# Output of a DFT surrogate for materials that may not exist

ML-r2SCAN+rVV10 with HSE06 band edges run on MgCl₂(0001) [P3̄m1]/InP(111)A [F4̄3m] heterojunction, coincidence cell 2 finished: valence-band offset (film minus the substrate) = -4.4 eV